Estimated by a model fitted to DFT

compound & space group & system & theory & result \\
\hline
alpha-Al2O3 & R-3c & interstitial C next to interstitial Cr & ML-estimated HSE06 & E$_{bind}$ for ($\mathrm{C_{i}}$-$\mathrm{Cr_{i}}$)$^{-2}$ formed from $\mathrm{C_{i}}^{-2}$ + $\mathrm{Cr_{i}}^{0}$ (positive means attraction) 1.55 eV \\
rutile GeO$_2$ & - & ($\mathrm{N_{O}}$–$\mathrm{C_{O}}$) defect complex & ML-predicted HSE06 & E$_{bind}$ for ($\mathrm{C_{O}}$-$\mathrm{N_{O}}$)$^{-3}$ formed from $\mathrm{C_{O}}^{-2}$ + $\mathrm{N_{O}}^{-1}$ (positive means attraction) -0.5 eV \\